Output of a DFT surrogate for real and hypothetical materials.

At the ML-r2SCAN level, Al3ZnIn4Ru4C2 in P3m1 shows a reflectance (λ = 550 nm) of 47.7 %.
According to ML-r2SCAN, Ba2Ag4Zn3Sn in P-4m2 has a reflectance (λ = 550 nm) of 70.2 %.
According to ML-r2SCAN, CaLa2MgSiIr3 in P-3 has a reflectance (λ = 550 nm) of 49.9 %.
At the ML-r2SCAN level, InNi2Pt2RhPb2 in I4/mmm shows a reflectance (λ = 550 nm) of 56.4 %.